At the ML-r²SCAN level, a crystalline Nb3ReC4/a-HfSiO4 gate stack, interfacial oxygen 7 nm⁻² (remark: a learned potential made the glass) shows a rigid work of separation of 1.34 J/m^2.

According to ML-r²SCAN, a Ru3Tl/a-HfSiO4 gate stack (remark: a learned potential made the glass) has a rigid work of separation of 0.35 J/m^2.

At the ML-r²SCAN level, an YOs/a-HfO2 gate stack, interfacial oxygen 2 nm⁻² (remark: a learned potential made the glass) shows a rigid work of separation of 3.53 J/m^2.

At the ML-r²SCAN level, a crystalline Zr3Mg/a-HfSiO4 gate stack (remark: a learned potential made the glass) shows a rigid work of separation of 2.72 J/m^2.

At the ML-r²SCAN level, a Ta3Os/a-Al2O3 gate stack (remark: a learned potential made the glass) shows a rigid work of separation of 3.07 J/m^2.

According to ML-r²SCAN, a Ta3Sc/a-Al2O3 gate stack, interfacial oxygen 2 nm⁻² (remark: a learned potential made the glass) has a rigid work of separation of 3.48 J/m^2.

At the ML-r²SCAN level, a crystalline AlTa/a-HfSiO4 gate stack (remark: a learned potential made the glass) shows a rigid work of separation of 1.83 J/m^2.

At the ML-r²SCAN level, a Nb3Ta/a-Al2O3 gate stack, interfacial oxygen 7 nm⁻² (remark: a learned potential made the glass) shows a rigid work of separation of 2.19 J/m^2.

At the ML-r²SCAN level, a crystalline Zr3NbN4/a-HfSiO4 gate stack, interfacial oxygen 2 nm⁻² (remark: a learned potential made the glass) shows a rigid work of separation of 2.78 J/m^2.

According to ML-r²SCAN, crystalline Ir3MoN4 on amorphous ZrO2 (remark: a learned potential made the glass) has a rigid work of separation of 2.20 J/m^2.

At the ML-r²SCAN level, a crystalline WZrC2/a-Al2O3 gate stack (remark: a learned potential made the glass) shows a rigid work of separation of 1.44 J/m^2.

At the ML-r²SCAN level, a crystalline HfAlN2/a-SiO2 gate stack (remark: a learned potential made the glass) shows a rigid work of separation of 2.03 J/m^2.

At the ML-r²SCAN level, a Lu3Tc/a-Al2O3 gate stack (remark: a learned potential made the glass) shows a rigid work of separation of 3.54 J/m^2.

At the ML-r²SCAN level, an AlFe/a-SiO2 gate stack (remark: a learned potential made the glass) shows a rigid work of separation of 0.70 J/m^2.

According to ML-r²SCAN, a Mo3Co/a-ZrO2 gate stack (remark: a learned potential made the glass) has a rigid work of separation of 2.92 J/m^2.

At the ML-r²SCAN level, a Zr3W/a-HfSiO4 gate stack (remark: a learned potential made the glass) shows a rigid work of separation of 2.74 J/m^2.